Estimated by a model fitted to DFT

With surrogate r2SCAN+rVV10, we obtain for a TaTe2 (20-1)/trigonal SiO2 (10-10) junction (remark: this method failed a lab check: work of separation) a work of separation (WoS) of 0.5 J/m².
With surrogate r2SCAN+rVV10, we obtain for a NiF2 (100)/HfS2 (0001) junction a work of separation (WoS) of 0.3 J/m².
Calculations on a TbZn (111)/Ge2ON2 (100) junction with surrogate r2SCAN+rVV10 (remark: this method failed a lab check: work of separation) yield a work of separation (WoS) of 3.9 J/m².
Calculations on C2/c CaAl4O7(100) on R-3m B6O(10-11) with surrogate r2SCAN+rVV10 yield a work of separation (WoS) of 2 J/m².
Calculations on a Nb5Si3 (110)/CuGaTe2 (110) junction with surrogate r2SCAN+rVV10 (remark: this method failed a lab check: work of separation) yield a work of separation (WoS) of 2.3 J/m².
With surrogate r2SCAN+rVV10, we obtain for a RbBr (100)/rhombohedral Ga2O3 (10-11) junction a work of separation (WoS) of 0.4 J/m².
With surrogate r2SCAN+rVV10, we obtain for the Pt (111)/YF3 (001) interface (remark: this method failed a lab check: a work of adhesion's change between two substrates) an interfacial cleavage energy of 0.6 J/m².
Calculations on the Sr (111)/Si-ended W5Si3 (110) interface with surrogate r2SCAN+rVV10 (remark: this method has passed no lab check, and failed one on pairs that react) yield an interfacial cleavage energy of 1.8 J/m².
Calculations on a HfSi (210)/ferroelectric orthorhombic ZrO2 (100) junction with surrogate r2SCAN+rVV10 (remark: this method failed a lab check: work of separation) yield a work of separation (WoS) of 1.8 J/m².
Calculations on a NbRh3 (100)/Bi2Te3 (0001) junction with surrogate r2SCAN+rVV10 (remark: this method failed a lab check: work of separation) yield a work of separation (WoS) of 2.6 J/m².
With surrogate r2SCAN+rVV10, we obtain for Im-3m K(110) on F-43m InSb(110) (remark: this method failed a lab check: work of separation) a work of separation (WoS) of 0.8 J/m².
With surrogate r2SCAN+rVV10, we obtain for a CuGaO2 (01-12)/ZnTe (100) junction a work of separation (WoS) of 0.7 J/m².
With surrogate r2SCAN+rVV10, we obtain for a Nb2GaC (0001)/Zr3Te (110) junction a work of separation (WoS) of 4.4 J/m².
Calculations on a LaCuO3 (11-20)/YPo (100) junction with surrogate r2SCAN+rVV10 yield a work of separation (WoS) of 3.8 J/m².
With surrogate r2SCAN+rVV10, we obtain for a PdSe2 (001)/orthorhombic CsPbBr3 (010) junction a work of separation (WoS) of 0.4 J/m².
Calculations on a NbGe2 (10-10)/RbBr (110) junction with surrogate r2SCAN+rVV10 (remark: this method failed a lab check: work of separation) yield a work of separation (WoS) of 0.8 J/m².
With surrogate r2SCAN+rVV10, we obtain for Fm-3m SnTe(100) on Pn-3m SiC2N4(100) a work of separation (WoS) of 0.5 J/m².
Calculations on the Pt (001)/W2C (101) interface with surrogate r2SCAN+rVV10 (remark: this method has passed no lab check, and failed one on pairs that react) yield an interfacial cleavage energy of 4.9 J/m².
Calculations on Im-3m Na(111) on Pnma Cr3C(010) with surrogate r2SCAN+rVV10 yield a work of separation (WoS) of 1.5 J/m².
With surrogate r2SCAN+rVV10, we obtain for Pnma ScAlO3(100) on Pm-3m RbAu(110) a work of separation (WoS) of 0.9 J/m².
Calculations on Cmc21 MoP2(010) on P213 RuGe(100) with surrogate r2SCAN+rVV10 (remark: this method failed a lab check: work of separation) yield a work of separation (WoS) of 2.6 J/m².
With surrogate r2SCAN+rVV10, we obtain for C2/m NbTe2(20-1) on P63/mmc Ti3Al(0001) a work of separation (WoS) of 1.8 J/m².
Calculations on a TaB2 (0001)/MgCl2 (0001) junction with surrogate r2SCAN+rVV10 (remark: this method failed a lab check: work of separation) yield a work of separation (WoS) of 0.3 J/m².
With surrogate r2SCAN+rVV10, we obtain for P63/m Sr3GaN3(0001) on P21/m PbTi3O7(101) a work of separation (WoS) of 1.4 J/m².
Calculations on a HgCdTe2 (001) [zincblende (100)]/KO (010) junction with surrogate r2SCAN+rVV10 yield a work of separation (WoS) of 0.5 J/m².
With surrogate r2SCAN+rVV10, we obtain for a Sn (110)/SrPd5 (11-21) junction a work of separation (WoS) of 2.8 J/m².
Calculations on P21 Te2O5(100) on P42/nmc HfO2(100) with surrogate r2SCAN+rVV10 yield a work of separation (WoS) of 1.1 J/m².
With surrogate r2SCAN+rVV10, we obtain for a HfH2 (101)/Sr2TiO4 (001) junction (remark: this method failed a lab check: work of separation) a work of separation (WoS) of 1 J/m².
With surrogate r2SCAN+rVV10, we obtain for a TiSe (10-10)/TiB2 (10-12) junction a work of separation (WoS) of 2.3 J/m².
Calculations on a RbO (013)/YScO3 (110) junction with surrogate r2SCAN+rVV10 yield a work of separation (WoS) of 1 J/m².
With surrogate r2SCAN+rVV10, we obtain for a PdAs2 (111)/TiGe2 (001) junction a work of separation (WoS) of 2.4 J/m².
Calculations on a Cu (110)/Sn (110) junction with surrogate r2SCAN+rVV10 yield a work of separation (WoS) of 2.3 J/m².